ML estimates for known or invented materials (not simulated directly):

## Bi4O5I2 (space group #4)
ML-r²SCAN results
average electron effective mass: 0.70 m_0

## KCd2(BO3)Cl2 (space group #2), sulfur at the chlorine position (S(Cl)), growth conditions most conducive to defect formation
ML-r2SCAN with HSE06 band edges results
remark: further charges may be stable
midgap formation energy: 1.60 eV

## RaMnF4 (space group #36), neutral radium vacancy (V(Ra)), Ra-rich growth conditions
ML-r2SCAN+U results
formation energy E_f: 8.19 eV

## film of Y (0001) on La2O3 (0001)
ML-r2SCAN+rVV10 with HSE06 band edges results
electron barrier height: 0.83 eV